| formula | method | remark | work of separation [J/m²] |
|---|---|---|---|
| SiO2(101) [P41212]/Ac(111) interface | ML-r2SCAN+rVV10 | this method failed a lab check | 2.91 |
| GaAs(110)/SrO(100) interface | ML-r2SCAN+rVV10 | this method failed a lab check | 0.44 |
| KF(100)/ZnSiO3(110) interface | ML-r2SCAN+rVV10 | this method failed a lab check | 0.53 |
| Fm-3m Ni(111) on P4/nmm SnO(001) | ML-r2SCAN+rVV10 | this method failed a lab check | 1.72 |
| TiAl3(101)/BaCO3(101) interface | ML-r2SCAN+rVV10 | this method failed a lab check | 0.73 |
| TbTe(100)/BeSe(110) interface, coincidence cell 2 | ML-r2SCAN+rVV10 | this method failed a lab check | 0.38 |
| Pbam PbZrO3(100) on R-3 MgPdF6(01-12) | ML-r2SCAN+rVV10 | this method failed a lab check | 0.69 |
| tetragonal PbTiO3(100)/TaN(11-20) [P-62m] interface | ML-r2SCAN+rVV10 | this method failed a lab check | 1.41 |
| F-43m CdS(100) on Pm-3m SrZrO3(110) | ML-r2SCAN+rVV10 | this method failed a lab check | 1.03 |
| Fd-3m LaRh2(100) on I-4 Cu2ZnSnS4(100) | ML-r2SCAN+rVV10 | this method failed a lab check | 2.83 |
| InN(11-20)/rhombohedral MoS2(0001) interface | ML-r2SCAN+rVV10 | this method failed a lab check | 0.46 |
| LaZn(100)/CoCr2O4(110) interface | ML-r2SCAN+rVV10 | this method failed a lab check | 3.03 |
| TaSi2(10-10)/Ag(100) interface | ML-r2SCAN+rVV10 | this method failed a lab check | 2.45 |
| RhF3(01-12)/CaSO4(010) interface | ML-r2SCAN+rVV10 | this method failed a lab check | 0.85 |
| TiC(100)/YScO3(110) interface | ML-r2SCAN+rVV10 | this method failed a lab check | 1.36 |
| MgCl2(0001)/InGaSb2(100) [zincblende (110)] interface, coincidence cell 2 | ML-r2SCAN+rVV10 | this method failed a lab check | 0.15 |
| CaI2(0001)/SnO2(110) interface, coincidence cell 3 | ML-r2SCAN+rVV10 | this method failed a lab check | 0.26 |
| Lu(10-10)/Cu2GeTe3(010) interface | ML-r2SCAN+rVV10 | this method failed a lab check | 2.52 |
| P-4m2 Ga2AsP(100) [zincblende (110)] on I-42m Cu2CdSnTe4(101) | ML-r2SCAN+rVV10 | this method failed a lab check | 0.71 |
| trigonal Si3N4(10-10)/AuBr(001) interface | ML-r2SCAN+rVV10 | this method failed a lab check | 0.49 |
| AlGa3N4(010) [wurtzite (11-20)]/BN(11-20) [P63mc] interface | ML-r2SCAN+rVV10 | this method failed a lab check | 1.78 |
| TiSe(10-10)/YZn(110) interface | ML-r2SCAN+rVV10 | this method failed a lab check | 1.75 |
| I41md NbAs(001) on P-4m2 InGaP2(100) [zincblende (110)] | ML-r2SCAN+rVV10 | this method failed a lab check | 2.92 |
| NaF(100)/Sr(0001) interface | ML-r2SCAN+rVV10 | this method failed a lab check | 0.38 |
| P63/mmc Nb2AlC(0001) on I4/mmm Sr2ZnN2(001) | ML-r2SCAN+rVV10 | this method failed a lab check | 1.73 |
| W2B(001)/cubic CdSe(110) interface | ML-r2SCAN+rVV10 | this method failed a lab check | 2.23 |
| MoO3(100)/Pt(100) interface, coincidence cell 4 | ML-r2SCAN+rVV10 | this method failed a lab check | 0.97 |
| MgS(100)/Ga2AsP(001) [zincblende (100)] interface | ML-r2SCAN+rVV10 | this method failed a lab check | 0.75 |
| InN(10-10)/V2AlC(0001) interface | ML-r2SCAN+rVV10 | this method failed a lab check | 3.89 |
| TiN(100)/SrSiO3(11-1) interface | ML-r2SCAN+rVV10 | this method failed a lab check | 0.70 |
| Cr2AlC(0001)/ZrC(100) interface | ML-r2SCAN+rVV10 | this method failed a lab check | 3.72 |
| Sr2Ge(001)/Sb2TeSe2(0001) interface | ML-r2SCAN+rVV10 | this method failed a lab check | 0.91 |